Estimates from a network trained on simulations for real and hypothetical materials (not first-principles results):

BiMnNbO5 (P-1), (001) surface by an ML model of the study of adsorption in HSE06+D4 (starting from r²SCAN's structures) => H* adsorption energy ΔE<sub>ads</sub> (hybrid DFT, HSE06+D4) 0.4 eV
AlN(0001) covered by LuSi by ML-r2SCAN => areal energy density of the interface 1.8 J m-2
RuO<sub>2</sub>(110)–single-layer α-In<sub>2</sub>Se<sub>3</sub> (octahedral In down) interface by ML-r²SCAN+rVV10 => work of separation without relaxation 0.5 J m-2
tetragonal PbGe<sub>2</sub>O<sub>6</sub> (P4<sub>2</sub>/mnm), temperature: 300 by ML-r2SCAN => average lattice thermal conductivity κ<sub>L</sub> at room temperature without isotope scattering (Boltzmann transport equation, r2SCAN) 12 W/(m K)
film of Ru<sub>3</sub>Sn on a-HfO<sub>2</sub> by ML-r2SCAN (remark: a learned potential made the glass) => ideal work of separation with unrelaxed surfaces 0.8 J m-2
orthorhombic Ca<sub>2</sub>Cu<sub>2</sub>Te<sub>3</sub> (Pmn2<sub>1</sub>) by ML-HSE06 => ion-clamped dielectric constant 7.7
monoclinic Sr<sub>2</sub>C<sub>2</sub>At (C2/c) by ML-HSE06 => estimated band gap E<sub>g</sub> 0.0 eV
monoclinic SiPo<sub>2</sub> (P2<sub>1</sub>/c), (10-2) face, from the bulk band edges by ML-HSE06 => IP 4.9 eV
Ga(010) on Sr-ended SrVO3(001) (cubic perovskite structure) by ML-r²SCAN+rVV10 (remark: this method failed a lab check) => ideal work of separation 0.9 J m-2
triclinic Ba<sub>3</sub>LiSiB<sub>7</sub>Se<sub>18</sub>S<sub>4</sub> (P-1) by ML-r2SCAN => r2SCAN electronic dielectric constant 5.4
amorphous SiO2/HfO2 with an oxide layer of 50% Al and 50% Sm by ML-r2SCAN (remark: a learned potential made the glass; this method failed a lab check; the HfO2 is largely crystalline) => threshold voltage shift -0.25 V
Ba2LuO3(O2) (P21/c), (001) surface by an ML model of the study of adsorption in HSE06+D4 (starting from r²SCAN's structures) => HSE06-D4 adsorption energy of NH<sub>3</sub> -1.2 eV